compound; space group; method; predicted VBM–CBM gap [eV]
triclinic CsIn(TeS3)Br2; #2; ML-HSE06; 3.28